At the ML-DFT-r2SCAN level, the (001) NbVCu surface (P4/nmm, tetragonal) shows an adsorption energy E_ads of F at the r2SCAN level of -1.79 eV.
At the ML-DFT-HSE06 level, Sc2S3O12 (Pbcn) shows an ε_s of 7.1.